Surrogate-model predictions

| formula | functional | remark | ideal work of separation [J/m²] |
|---|---|---|---|
| SiO₂(101) (P4₁2₁2)/CuBS₂(103) | ML-predicted r2SCAN+rVV10 | - | 1.93 |
| TaNi₃(001)/As₂Te₃(001) | ML-predicted r2SCAN+rVV10 | this method failed a lab check: work of separation | 2.33 |
| Pt₂B(0001)/TiGe₂(111) | ML-predicted r2SCAN+rVV10 | - | 2.51 |
| monoclinic ZrO₂(111)/Sr₂In₂O₅(100) | ML-predicted r2SCAN+rVV10 | - | 1.42 |
| Ti-terminated Ti₂SC(0001) (211 MAX structure)/Co(0001) interface | ML-predicted r2SCAN+rVV10 | this method has passed no lab check, and failed one on pairs that react | 4.69 |
| AgGaTe₂(110)/RbSmS₂(10-14) | ML-predicted r2SCAN+rVV10 | - | 0.45 |
| Au(111)/Pd₇Se₂(100) | ML-predicted r2SCAN+rVV10 | - | 2.33 |
| Ta₃N₅(110) (pseudobrookite structure)/Li(110) interface | ML-predicted r2SCAN+rVV10 | this method failed its lab check | 1.67 |
| TiSi₂(111) (Fddd)/NbIr(101) | ML-predicted r2SCAN+rVV10 | - | 3.85 |
| AuSn₄(110)/NiB(010) | ML-predicted r2SCAN+rVV10 | - | 1.9 |
| Fm-3m Ir(100) on Pa-3 ZnSe2(100) | ML-predicted r2SCAN+rVV10 | this method failed a lab check: work of separation | 2.9 |
| ErMg(111)/hexagonal MoTe₂(0001) | ML-predicted r2SCAN+rVV10 | this method failed a lab check: work of separation | 1.62 |